Learned estimates of DFT results for real and hypothetical materials

[ML-HSE06 + spin-orbit coupling] InGaAs (In fraction 0.4375)/In0.6875Al0.0625Ga0.25P on a (001) InP substrate (remark: this method failed a lab check): hole barrier from the first layer into the second = 0.37 eV
[ML-HSE06 + spin-orbit coupling] InGaP (In fraction 0.3125)/AlPSb (Sb fraction 0.3125) on a (001) GaAs0.9375Sb0.0625 substrate (remark: this method failed a lab check): hole barrier from the first layer into the second = -0.18 eV
[ML-HSE06 + spin-orbit coupling] SiGe (Ge fraction 0.6875)/Si0.8125Ge0.125Sn0.0625 on a (001) Si0.78125Ge0.21875 substrate (remark: this method failed a lab check): hole barrier from the first layer into the second = 0.34 eV
[ML-HSE06 + spin-orbit coupling] InGaAs (In fraction 0.625)/In0.1875Al0.8125As0.75Sb0.25 on a (110) GaAs substrate (remark: this method failed a lab check): hole barrier from the first layer into the second = 0.15 eV
[ML-HSE06 + spin-orbit coupling] GaAsSb (Sb fraction 0.4375)/AlGaAs (Al fraction 0.1875) on a (001) GaAs substrate (remark: this method failed a lab check): hole barrier from the first layer into the second = 0.71 eV
[ML-HSE06 + spin-orbit coupling] CdMgSe (Cd fraction 0.8125)/AlGaSb (Al fraction 0.5) on a (001) InAs substrate (remark: this method failed a lab check): hole barrier from the first layer into the second = -1.49 eV
[ML-HSE06 + spin-orbit coupling] Al0.1875Ga0.8125P/AlAs0.875Sb0.125 on GaP(110) (remark: this method failed a lab check): hole barrier from the first layer into the second = -0.62 eV
[ML-HSE06 + spin-orbit coupling] SiGe (Ge fraction 0.125)/GaAs on a (110) GaAs substrate (remark: this method failed a lab check): hole barrier from the first layer into the second = 0.03 eV
[ML-HSE06 + spin-orbit coupling] ZnCdTe (Zn fraction 0.3125)/HgZnTe (Hg fraction 0.5) on a (001) InP substrate (remark: this method failed a lab check): hole barrier from the first layer into the second = -0.23 eV
[ML-HSE06 + spin-orbit coupling] MgS/Hg0.125Cd0.125Mg0.75Te0.6875Se0.3125 on a (001) GaAs substrate (remark: this method failed a lab check): hole barrier from the first layer into the second = -2.20 eV
[ML-HSE06 + spin-orbit coupling] GaAsSb (Sb fraction 0.3125)/In0.3125Ga0.6875As0.9375P0.0625 on a (001) Al0.75Ga0.25P substrate (remark: this method failed a lab check): hole barrier from the first layer into the second = 0.41 eV
[ML-HSE06 + spin-orbit coupling] In0.3125Al0.6875As0.4375Sb0.5625/InGaSb (In fraction 0.3125) on a (001) GaSb substrate (remark: this method failed a lab check): hole barrier from the first layer into the second = -0.61 eV
[ML-HSE06 + spin-orbit coupling] InGaAs (In fraction 0.8125)/In0.25Al0.5Ga0.25As0.1875Sb0.8125 on a (110) InP substrate (remark: this method failed a lab check): hole barrier from the first layer into the second = -0.51 eV
[ML-HSE06 + spin-orbit coupling] Al0.5625Ga0.4375As0.75P0.25/In0.3125Al0.25Ga0.4375P on a (001) AlAs substrate (remark: this method failed a lab check): hole barrier from the first layer into the second = 0.16 eV
[ML-HSE06 + spin-orbit coupling] In0.5Al0.5As0.4375Sb0.5625/AlSb on a (001) Zn0.75Cd0.25Te substrate (remark: this method failed a lab check): hole barrier from the first layer into the second = -0.01 eV
[ML-HSE06 + spin-orbit coupling] AlAsP (P fraction 0.625)/InAlP (In fraction 0.6875) on a (001) GaAs0.0625P0.9375 substrate (remark: this method failed a lab check): hole barrier from the first layer into the second = -0.37 eV
[ML-HSE06 + spin-orbit coupling] AlAsP (P fraction 0.0625)/AlAs on a (001) AlAs0.25P0.75 substrate (remark: this method failed a lab check): hole barrier from the first layer into the second = -0.03 eV
[ML-HSE06 + spin-orbit coupling] InGaN (In fraction 0.1875)/In0.125Al0.375Ga0.5N on a (0001) Al0.5625Ga0.4375N substrate (remark: this method failed a lab check): hole barrier from the first layer into the second = 0.34 eV
[ML-HSE06 + spin-orbit coupling] In0.1875Ga0.8125As0.4375Sb0.5625/AlAsSb (Sb fraction 0.75) on a (110) InP substrate (remark: this method failed a lab check): hole barrier from the first layer into the second = 0.30 eV
[ML-HSE06 + spin-orbit coupling] ZnSSe (Se fraction 0.8125)/In0.4375Ga0.5625As0.0625P0.9375 on a (001) GaAs substrate (remark: this method failed a lab check): hole barrier from the first layer into the second = -0.51 eV
[ML-HSE06 + spin-orbit coupling] MgTe/Cd0.9375Mg0.0625Te on CdTe(001) (remark: this method failed a lab check): hole barrier from the first layer into the second = -0.62 eV
[ML-HSE06 + spin-orbit coupling] In0.125Al0.5625Ga0.3125N/AlGaN (Al fraction 0.375) on a (0001) GaN substrate (remark: this method failed a lab check): hole barrier from the first layer into the second = 0.02 eV
[ML-HSE06 + spin-orbit coupling] AlGaAs (Al fraction 0.5)/AlPSb (Sb fraction 0.125) on a (001) InP substrate (remark: this method failed a lab check): hole barrier from the first layer into the second = 0.22 eV
[ML-HSE06 + spin-orbit coupling] AlGaSb (Al fraction 0.6875)/AlAsSb (Sb fraction 0.875) on a (110) GaSb substrate (remark: this method failed a lab check): hole barrier from the first layer into the second = 0.23 eV
[ML-HSE06 + spin-orbit coupling] AlGaAs (Al fraction 0.5)/Al0.625Ga0.375As0.375Sb0.625 on a (001) GaAs substrate (remark: this method failed a lab check): hole barrier from the first layer into the second = -0.85 eV
[ML-HSE06 + spin-orbit coupling] Al0.4375Ga0.5625As0.4375Sb0.5625/Hg0.25Zn0.75S0.875Te0.125 on a (001) GaAs substrate (remark: this method failed a lab check): hole barrier from the first layer into the second = 1.36 eV
[ML-HSE06 + spin-orbit coupling] AlAs0.5625P0.4375/ZnSe on InP(001) (remark: this method failed a lab check): hole barrier from the first layer into the second = 0.30 eV
[ML-HSE06 + spin-orbit coupling] In0.25Ga0.75As0.75Sb0.25/AlAs on InP(001) (remark: this method failed a lab check): hole barrier from the first layer into the second = 0.68 eV
[ML-HSE06 + spin-orbit coupling] ZnO/In0.125Al0.3125Ga0.5625N on Mg0.3125Zn0.6875O(0001) (remark: this method failed a lab check): hole barrier from the first layer into the second = 0.13 eV
[ML-HSE06 + spin-orbit coupling] CdTe/Zn0.3125Cd0.6875Se0.125Te0.875 on a (001) Hg0.625Mg0.375Te substrate (remark: this method failed a lab check): hole barrier from the first layer into the second = -0.04 eV
[ML-HSE06 + spin-orbit coupling] MgSSe (Se fraction 0.0625)/ZnSSe (Se fraction 0.625) on a (001) Si0.25Ge0.75 substrate (remark: this method failed a lab check): hole barrier from the first layer into the second = -1.36 eV
[ML-HSE06 + spin-orbit coupling] InP/InAlAs (In fraction 0.5625) on a (001) InAs substrate (remark: this method failed a lab check): hole barrier from the first layer into the second = -0.15 eV